Machine-learning estimates, not calculations

Task: estimate the ML-estimated HSE06 result for Cu_i-Vac_O in monoclinic hafnia (P21/c, #14) (remark: shallow levels aren't counted).
Answer: trap level Et − Ev (-/2-) 5.39 eV

Task: estimate the estimated r2SCAN result for Sn_i diffusion in θ-aluminum oxide (C2/m, #12) (q=+2).
Answer: migration barrier 1.17 eV